Machine-learning estimates, not calculations

Task: estimate the surrogate HSE06 result for one N atom in an interstitial position as a nearest neighbour of Mg at a site normally held by Zr in HfZrO4 (space group Pc) (an ordered alloy) (remark: shallow levels aren't counted).
Answer: transition level above valence band (-1/-3) 3.09 eV

Q: What does ML-HSE06 give for the Na interstitial in the first coordination shell of an interstitial C atom in diamond (remark: shallow levels aren't counted)?
A: The transition level above valence band (+1/0) is 2.4 eV.

Task: estimate the ML-HSE06 result for the F_N-N_i complex in wurtzite GaN (space group P63mc) (remark: shallow levels aren't counted).
Answer: +1/-1 charge-state transition energy above the VBM 3.08 eV

Q: What does ML-predicted HSE06 give for a complex of As in place of one Si atom and Cl at a Si site in 4H-SiC (remark: shallow levels aren't counted)?
A: The +1/0 charge-state transition energy above the VBM is 2.09 eV.

Q: What does surrogate HSE06 give for the first-neighbour pair formed by Ti on the Ga sublattice and Mn occupying one Ga site in zinc-blende GaAs (remark: shallow levels aren't counted)?
A: The thermodynamic charge transition level (0/-1) from the valence band is 0.89 eV.

Task: estimate the ML-estimated HSE06 result for the Ag_Zn-Ga_Zn pair in zinc-blende ZnS (space group F-43m) (remark: shallow levels aren't counted).
Answer: +1/0 level, VBM-referenced 0.25 eV

Task: estimate the surrogate HSE06 result for the nearest-neighbour pair of a vacant Ti site and substitutional In on the Ti site in anatase (TiO2) (remark: shallow levels aren't counted).
Answer: thermodynamic +1/0 level above the valence band 0.94 eV

Task: estimate the ML-predicted HSE06 result for an extra O atom between lattice sites in the first coordination shell of the Pd-on-Si substitution in diamond cubic Si (remark: shallow levels aren't counted).
Answer: thermodynamic charge transition level (0/-1) from the valence band 0.94 eV

Task: estimate the surrogate HSE06 result for a nearest-neighbor pair of Li at a La site and an As_O substitution in hexagonal La2O3 (remark: shallow levels aren't counted).
Answer: thermodynamic charge transition level (+1/-1) from the valence band 2.69 eV

Task: estimate the ML-predicted HSE06 result for a S atom occupying an O site beside Ag in place of one Ga atom in beta-Ga2O3 (remark: shallow levels aren't counted).
Answer: +2/0 ionization level above the VBM 2 eV

Task: estimate the ML-estimated HSE06 result for titanium on the indium site beside substitutional phosphorus on the oxygen sublattice in crystalline InGaZnO4, with Ga and Zn ordered in rows (remark: shallow levels aren't counted).
Answer: transition level above valence band (+4/+2) 1.11 eV

Q: What does estimated HSE06 give for P in place of one Hf atom paired with an O_i interstitial in monoclinic HfO2 (remark: shallow levels aren't counted)?
A: The transition level above valence band (+2/+1) is 0.9 eV.

Task: estimate the estimated HSE06 result for the P monovacancy next to the Y-on-In substitution in ZB InP (remark: shallow levels aren't counted).
Answer: transition level above valence band (+3/+1) 0.16 eV

Q: What does ML-estimated HSE06 give for F on O's site next to Zr on Al's site in θ-Al2O3 (remark: shallow levels aren't counted)?
A: The 0/-1 level relative to the VBM is 5.89 eV.

Q: What does estimated HSE06 give for the As_B-C_B pair in cubic BN (remark: shallow levels aren't counted)?
A: The transition level above valence band (+3/+1) is 2.68 eV.

Task: estimate the ML-HSE06 result for a complex of In on the Zr site and P replacing a Zr atom in monoclinic ZrO2 (space group P21/c) (remark: shallow levels aren't counted).
Answer: ε(+2/+1) above the valence band maximum 0.3 eV

Q: What does surrogate HSE06 give for the Mn_Al substitutional defect paired with La substituting for Al at nearest-neighbour distance in wurtzite AlN (space group P63mc) (remark: shallow levels aren't counted)?
A: The energy of the +2/+1 transition above the valence band top is 0.68 eV.

Q: What does ML-HSE06 give for an extra Fe atom between lattice sites and the Al_Ge substitutional defect on neighbouring sites in quartz-type GeO2 (remark: shallow levels aren't counted)?
A: The thermodynamic charge transition level (+2/+1) from the valence band is 0.09 eV.

Task: estimate the ML-estimated HSE06 result for Cl at a site normally held by O with the Mn interstitial as its nearest neighbour in B1 MgO (remark: shallow levels aren't counted).
Answer: energy of the +1/0 transition above the valence band top 5.52 eV

Task: estimate the surrogate HSE06 result for F on O's site next to N on O's site in bixbyite Sc2O3 (remark: shallow levels aren't counted).
Answer: transition level above valence band (+3/+2) 1.59 eV

Task: estimate the ML-HSE06 result for potassium substituting for silicon next to an extra, interstitial lithium atom in alpha-quartz SiO2 (space group P3221) (remark: shallow levels aren't counted).
Answer: transition level above valence band (0/-1) 2.33 eV

Task: estimate the ML-predicted HSE06 result for a B atom occupying an In site paired with P at an O site in bixbyite In2O3 (space group Ia-3) (remark: shallow levels aren't counted).
Answer: transition level above valence band (+3/+1) 1.98 eV

Task: estimate the surrogate HSE06 result for the nearest-neighbour pair of an empty Si lattice site and a vacancy left by a missing Si atom in ZrSiO4 (space group I41/amd) (remark: shallow levels aren't counted).
Answer: ε(-1/-2) referenced to the valence band edge 2.62 eV

Task: estimate the ML-estimated HSE06 result for O on Ge's site next to interstitial Mn in Ge-I (remark: shallow levels aren't counted).
Answer: +1/0 thermodynamic level (from VBM) 0.44 eV